Surrogate-model predictions

ML-estimated HSE06 gives Ba interstitial migration in α-quartz GeO2 (q = +2) a migration barrier of 0.39 eV.
ML-r2SCAN predicts that Cr migration by the vacancy mechanism in SiC (space group P63mc) (4H, on C's site, paired with a vacancy of C, charge +3) has a migration barrier of 5.3 eV.
estimated r2SCAN gives vacancy-assisted diffusion of substitutional Sb on Nb sites in bcc Nb a migration barrier of 1.02 eV.
ML-estimated r2SCAN gives vacancy-assisted diffusion of substitutional As on Si sites in diamond-cubic Si (q = +2) a migration barrier of 1.5 eV.
ML-r2SCAN gives Hf interstitial migration in zincblende ZnS (q = +2) a migration barrier of 1.2 eV.
ML-estimated r2SCAN predicts that vacancy-assisted diffusion of substitutional Te on O sites in corundum Al2O3 (q = -2) has a migration barrier of 5.25 eV.
ML-estimated r2SCAN predicts that O migration by the vacancy mechanism in AlN (space group P63mc) (wurtzite, on N's site, paired with a vacancy of N, charge 0) has a migration barrier of 4.9 eV.
estimated HSE06 gives W interstitial migration in zincblende CdTe (q = +3) a migration barrier of 1.28 eV.
ML-predicted HSE06 gives C migration by the vacancy mechanism in MgO (space group Fm-3m) (rock-salt, on O's site, paired with a vacancy of O, charge +2) a migration barrier of 3.08 eV.
estimated r2SCAN gives Zr interstitial migration in zincblende GaP (q = +2) a migration barrier of 1.78 eV.
surrogate r2SCAN predicts that In migration by the interstitial mechanism in HfO2 (space group P21/c) (monoclinic, charge +3) has a migration barrier of 2.33 eV.
surrogate r2SCAN gives Ta interstitial migration in hexagonal La2O3 (q = +4) a migration barrier of 1.87 eV.
ML-HSE06 predicts that Ru interstitial migration in wurtzite BeO (q = +2) has a migration barrier of 2.37 eV.
ML-estimated r2SCAN gives vacancy-assisted diffusion of substitutional Li on Ni sites in fcc Ni a migration barrier of 1.14 eV.
estimated HSE06 gives Mn migration by the interstitial mechanism in SnO2 (space group P42/mnm) (rutile, charge +1) a migration barrier of 0.34 eV.
surrogate r2SCAN predicts that Br interstitial migration in anatase TiO2 (q = +3) has a migration barrier of 1.27 eV.
estimated r2SCAN predicts that As migration by the interstitial mechanism in ZnTe (space group F-43m) (zinc-blende, charge -1) has a migration barrier of 0.59 eV.
ML-predicted HSE06 predicts that In interstitial migration in zircon-type ZrSiO4 (q = +3) has a migration barrier of 0.41 eV.
ML-estimated HSE06 gives Sc migration by the interstitial mechanism in CaF2 (space group Fm-3m) (fluorite-type, charge +3) a migration barrier of 2.5 eV.
ML-estimated HSE06 predicts that S interstitial migration in zincblende GaAs (q = -2) has a migration barrier of 1.06 eV.
ML-predicted r2SCAN gives Hf interstitial migration in rhombohedral LaAlO3 (q = +4) a migration barrier of 2.74 eV.
estimated r2SCAN gives Mn interstitial migration in zincblende ZnSe (q = +2) a migration barrier of 0.58 eV.
estimated HSE06 gives vacancy-assisted diffusion of substitutional Te on Ge sites in diamond-cubic Ge (q = +2) a migration barrier of 1.26 eV.
surrogate r2SCAN predicts that Ni interstitial migration in ordered zincblende Si0.5Ge0.5 (q = 0) has a migration barrier of 0.44 eV.